{"compound": "amorphous Hf54Si23Al23 oxide", "method": "ML-r²SCAN", "remark": "a learned potential made the glass", "static dielectric constant": 12.3}
{"compound": "AlNiTeO6", "space_group": "Pc", "method": "ML-r²SCAN", "electronic contribution to the dielectric constant": 6.73}